Machine-learning estimates for materials that may not exist (not first-principles results):

crystal	space group	method	optical anisotropy Δn in the long-wavelength limit
CeCdCl$_6$	P$\bar{6}$	ML-r2SCAN+U+rVV10 shifted to the HSE06 gap	0.060
Ca$_4$CdHg$_3$Te$_8$	C2	ML-r2SCAN+rVV10 shifted to the HSE06 gap	0.050